Estimated by a model fitted to DFT

formula  space group  case  theory  migration barrier [eV]
aluminium oxide  #167  diffusion of oxygen-site phosphorus via oxygen vacancies, corundum, 1+ charge state  ML-estimated DFT-r2SCAN  2.66
GaSb  F-43m  Pd migration by the interstitial mechanism, zinc-blende, charge 0  ML-predicted DFT-HSE06  0.25
Sc2O3  Ia-3  Sb migration by the interstitial mechanism, bixbyite, charge -1  ML-DFT-HSE06  1.23
zinc monoselenide  #216  interstitial platinum (Pt(i)) diffusion, zinc-blende, neutral charge state  ML-DFT-r2SCAN  0.67
tin(IV) oxide  #136  interstitial bromine (Br(i)) diffusion, rutile, 1- charge state  surrogate DFT-r2SCAN  0.39
ZrN  Fm-3m  Y migration by the vacancy mechanism, rock-salt, on N's site, paired with a vacancy of N  estimated DFT-r2SCAN  4.1
dicopper oxide  #224  interstitial tin (Sn(i)) diffusion, cuprite, 4+ charge state  surrogate DFT-r2SCAN  1.05
carborundum  #216  diffusion of silicon-site arsenic via silicon vacancies, 3C, 2- charge state  ML-predicted DFT-r2SCAN  3.3